KAc3SiGe2Te3Se4 (P3) by ML-hybrid DFT (HSE06) => estimated energy gap 1.4 eV
LaSeO2(O2) (P-1) by ML-hybrid DFT (HSE06) => estimated energy gap 5.2 eV
cadmium diphosphide (P43212, tetragonal), Si-for-P substitution by ML-hybrid DFT (HSE06) (remark: further charges may be stable) => (0/-1) defect level above the top of the valence band 0.7 eV
CsRbAs2S4 (C2, monoclinic), O-for-As substitution, at the chemical potential limit most favorable to the defect by ML-r2SCAN+rVV10 with HSE06 band edges (remark: further charges may be stable) => E_form (E_F at midgap) 1.5 eV
Nb3Ir on GaN(000-1) by ML-r2SCAN with HSE06 band edges (remark: this method failed a lab check) => Φ_Bn 0.9 eV
(011)-oriented HgSiSe3 surface (C2221, orthorhombic), from the bulk band edges by ML-hybrid DFT (HSE06) => ionization potential (IP) 6.4 eV
(0001)-oriented Li2Ca2Cu3Mo12 surface (R-3m, rhombohedral) by ML-DFT (r2SCAN) => γ_surf 0.9 J m⁻²
amorphous Al56Si25B19 oxide by ML-DFT (r2SCAN) (remark: a learned potential made the glass) => dielectric constant κ (static) 6.1
SrGa2As (Cmcm) by ML-DFT (r2SCAN) => bulk modulus 49 GPa
ZrAu3 (Pmmn), (001) surface by ML-DFT (r2SCAN) => fluorine adsorption energy calculated with the r²SCAN functional -1.6 eV
glassy Si24.7Al13.3Ca2.4O35.1N24.4 by ML-r2SCAN with HSE06's shift (remark: a learned potential made the glass; this method failed a lab check) => estimated Tauc band gap 5.3 eV
Y3Co3TeSe2O18 (P4/nmm, tetragonal) by ML-hybrid DFT (HSE06) => optical permittivity ε_opt 3.8